Properties predicted by machine learning for known or invented materials

With ML-DFT (r2SCAN), we obtain for a neutral Al vacancy in Al7Tc7PoGe2C14 (space group Pc) (Al-rich) a formation energy of 2.59 eV.